# Machine-learning estimates for possibly hypothetical materials

BaAg4Bi6 in P-6m2
functional: ML-r2SCAN
rms band velocity at the Fermi level: 6.31 ×10⁵ m/s

Ba3Pa2PuP6 in C2/m
functional: ML-r²SCAN+rVV10
rms band velocity at the Fermi level: 1.93 ×10⁵ m/s

NbHf5N6 in C2/m, no. 12
functional: ML-r2SCAN
rms band velocity at the Fermi level: 6.98 ×10⁵ m/s

Sc5ZrTe5 in C2/m
functional: ML-r²SCAN+rVV10
rms band velocity at the Fermi level: 2.86 ×10⁵ m/s